Values estimated by a neural network for materials that may not exist (not simulated directly)

When substitutional F on the O site (FO) in MgTe<sub>2</sub>O<sub>5</sub> [No. 60] (in the growth that favours it most) is calculated with ML-r²SCAN with HSE06 band edges (remark: further charges may be stable), the formation energy (charge 0, Fermi level at VBM) is 1.66 eV.

When F vacancy in YSeF [P63/mmc] (in the growth that favours it most) is calculated with ML-r²SCAN with HSE06 band edges (remark: further charges may be stable), the formation energy (charge 0, Fermi level at VBM) is 0.57 eV.

We ran ML-r²SCAN with HSE06 band edges on interstitial Y (Y<sub>i</sub>) in YB<sub>7</sub>O<sub>12</sub> [No. 148] (in the growth that favours it most) (remark: further charges may be stable) and found that its formation energy (charge 0, Fermi level at VBM) is 7.55 eV.

When interstitial S (S<sub>i</sub>) in Sb<sub>4</sub>O<sub>3</sub>S<sub>3</sub> [No. 26] (in the growth that favours it most) is calculated with ML-r²SCAN+rVV10 with HSE06 band edges (remark: further charges may be stable), the formation energy (charge 0, Fermi level at VBM) is 1.46 eV.

We ran ML-r²SCAN+rVV10 with HSE06 band edges on substitutional F on the Se site (FSe) in CdIn<sub>4</sub>P<sub>4</sub>Se [No. 160] (in the growth that favours it most) (remark: further charges may be stable) and found that its formation energy (charge 0, Fermi level at VBM) is 1.28 eV.

We ran ML-r²SCAN+rVV10 with HSE06 band edges on antisite In on the Ga sublattice (InGa) in ordered In<sub>0.5</sub>Ga<sub>0.5</sub>As [No. 115] (in the growth that favours it most) (remark: further charges may be stable) and found that its formation energy (charge 0, Fermi level at VBM) is -0.02 eV.

We ran ML-r²SCAN with HSE06 band edges on substitutional Cl on the O site (ClO) in Aurivillius-phase SrBi<sub>2</sub>Nb<sub>2</sub>O<sub>9</sub> [No. 36] (in the growth that favours it most) (remark: further charges may be stable) and found that its formation energy (charge 0, Fermi level at VBM) is 2.36 eV.

When substitutional Br on the S site (BrS) in Sb<sub>2</sub>TeS<sub>2</sub> [No. 160] (in the growth that favours it most) is calculated with ML-r²SCAN+rVV10 with HSE06 band edges (remark: further charges may be stable), the formation energy (charge 0, Fermi level at VBM) is 0.99 eV.

When interstitial H in SnS2 [P-3m1] (in the growth that favours it most) is calculated with ML-r²SCAN+rVV10 with HSE06 band edges (remark: further charges may be stable), the formation energy (charge 0, Fermi level at VBM) is 1.58 eV.

We ran ML-r²SCAN with HSE06 band edges on Fe on In's site in Cu2InGaS4 [I-4] (in the growth that favours it most) (remark: further charges may be stable) and found that its formation energy (charge 0, Fermi level at VBM) is 0.08 eV.

When antisite S on the Cd sublattice (SCd) in ordered Mg<sub>0.25</sub>Cd<sub>0.75</sub>S [No. 215] (in the growth that favours it most) is calculated with ML-r²SCAN with HSE06 band edges (remark: further charges may be stable), the formation energy (charge 0, Fermi level at VBM) is 2.25 eV.

We ran ML-r²SCAN with HSE06 band edges on substitutional Se on the P site (SeP) in SrP<sub>2</sub> [No. 14] (in the growth that favours it most) (remark: further charges may be stable) and found that its formation energy (charge 0, Fermi level at VBM) is 1.99 eV.